ZnP4 (P41212), S on P's site; ML-r2SCAN with HSE06 band edges (remark: further charges may be stable); acceptor ionization energy (0/-) 1.24 eV
HfSi2 on SiGe(110); ML-r2SCAN; interfacial energy 1.24 J/m2
Ag4 In4 Rh1 (#137); ML-r2SCAN; estimated E_gap 0.00 eV
Cu2 Si1 V1 (#225); ML-PBEsol; resistivity ρ at 300 K 46.3 uOhm cm